UCoY4 [Pbam, No. 55]
functional: ML-r²SCAN
elastic constant (C12): 32 GPa